Machine-learning estimates for possibly hypothetical materials.

Compound & Symmetry & Theory & Largest longitudinal g [mV m/N] \\
\hline
As$_{3}$MnO$_{7}$ & P$\bar{6}$2m & ML-r2SCAN+U and HSE06 & 129 \\